Estimates, from a fitted model

# ML-estimated band gap [electronvolts]; ML-estimated bulk modulus [gigapascals]; ML-estimated microhardness [HV]
Te0.88Se0.12 | 0.50 20.0 80
NaZn2GaS4 | 3.50 56 270
VRuS | 0.26 173 652
Na2Be4Co4O11 | 1.93 139 1100
orthorhombic TiCl0.8I0.2O [Pmmn, #59] | 1.90 32.2 470
Bi2Se2.97S0.03 | 0.35 40.2 120
Lu0.9Tb0.1VO4 | 3.72 143 755
NdSnRhO5 | 2.03 172 1100
Sn3WS0.18O5.82 | 2.40 27.7 320
Ag2SnHgS4 | 1.38 49.3 130
In0.9Ga0.1OI | 2.48 29.0 220
Zn0.1Ba0.9Se | 3.06 41.7 180
KB0.98Sb0.02S2 | 3.19 16.7 150
PrZnAs0.98P0.02O | 1.82 83 554
La4Si3S6O6 | 4.22 75 480
Na0.5Li0.5Mn2O4 | 1.51 107 700
Mg0.3Ni0.7O | 3.89 181 765
Y8Sb2Se15 | 1.32 59 270
LiCdSb | 0.62 41.4 210
Ca4CrTe2BrO11 | 2.62 101 594
NaBi(PSe3)2 | 1.43 26.9 140
monoclinic Li2In2Ge0.96Si0.04Se6 [Cc, #9] | 2.32 30.1 230
lanthanum dysprosium oxide | 5.45 145 672
CsNbHgSe3S7 | 1.85 18.7 130